Estimates, from a fitted model

For each compound: ML-estimated band gap energy [electronvolts]; ML-estimated shear modulus G [GPa]; ML-estimated average atomic volume [Å^3]; ML-estimated highest optical phonon frequency [THz]; ML-estimated T_m [kelvins]
Co₀.₀₃Ga₁.₉₇O₃ is 4.6, 82, 10.4, 23, 2000
K₁₈Be₂Zn₃Se₁₄ is 2.9, 10.2, 30, 14, 1076
K₃Gd₀.₉₄Sm₀.₀₆Cl₆ is 5.6, 9.1, 31, 8.0, 980
MnTa₂S₄O₂ is 1.4, 36.5, 17.8, 20, 1451
Na₂Zn₃S₄O₁₂ is 5.3, 18.7, 13.9, 32, 812
OP₃N₂Cl₁₃ is 3.6, 4.20, 26, 36, 266
NdTm₂.₄Tb₀.₆S₆ is 2.1, 36.9, 23, 10, 1856
La₄Ge(BiS₅)₂ is 1.9, 26.8, 24, 11, 1516